Estimated by a model fitted to DFT

wurtzite AlN, Re_Al–V_Al pair in charge state +1 by ML-estimated r2SCAN → long-range migration barrier 3.13 eV
zinc-blende AlAs, S(As) diffusing via V(As) [-1] by ML-estimated r2SCAN → migration barrier 2.67 eV
SiGe, ordered as zinc blende (the real alloy is random), interstitially diffusing P in charge state 0 by ML-estimated r2SCAN → energy barrier for diffusion (excluding formation) 0.68 eV
SiC (P63mc), Nb interstitial, q = +4, 4H by ML-predicted r2SCAN → kinetic barrier to long-range diffusion 2.31 eV